formula & space group & system & functional & remark & result \\
\hline
Mo$_{13}$Ni$_{3}$MnTh$_{3}$ (201) & #65 & - & ML-r2SCAN & - & γ$_{surf}$ 2.39 J m-2 \\
Al$_{7}$Cu$_{24}$Sc & #164 & neutral scandium vacancy ($\mathrm{V_{Sc}}$), Sc-rich & ML-r2SCAN & - & ΔE$_{f}$ 2.23 eV \\
a-HfO$_{2}$ covered by crystalline Mo$_{3}$YN$_{4}$ & - & - & ML-r2SCAN & a learned potential made the glass & ideal work of separation with unrelaxed surfaces 2.38 J m-2 \\
a-Zn$_{0.78}$W$_{0.12}$Ge$_{0.1}$O$_{1.34}$ & - & - & ML-r²SCAN+rVV10 & a learned potential made the glass & energy of formation from the elements -1.74 eV atom⁻¹ \\
VCuK$_{2}$Se$_{2}$S$_{2}$ & #15 & - & ML-r2SCAN & - & electron effective mass 3.4 m_e \\
MgSiN$_{2}$ (010) on a CaMoO$_{4}$ (001) substrate & - & - & ML-r²SCAN+rVV10 & this method failed a lab check & W$_{sep}$ 2.08 J m-2 \\
Pt (110) on a TiC (100) substrate & - & - & ML-r²SCAN+rVV10 & this method failed a lab check & W$_{sep}$ 3.54 J m-2 \\
Ag$_{3}$HoTb$_{2}$Ge$_{9}$ & #38 & - & ML-r2SCAN & - & intrinsic resistivity at 300 K 43.2 μΩ-cm \\
Sc$_{4}$CuYS$_{8}$ & #160 & - & ML-r²SCANh & - & predicted E$_{gap}$ 2.02 eV \\
a-B$_{2}$O$_{3}$-SiO$_{2}$-MgO (38.9 mol% B$_{2}$O$_{3}$ and 13.9 mol% MgO, balance SiO$_{2}$) & - & - & ML-r2SCAN & a learned potential made the glass & ε$_{s}$ 4.06 \\
MgZrSe$_{3}$ & #12 & - & ML-r²SCAN+rVV10 & - & effective hole mass 0.60 m_e \\
TiAlScO$_{5}$ (111) & #61 & from the bulk band edges & ML-r2SCAN & - & ionization energy 7.22 eV \\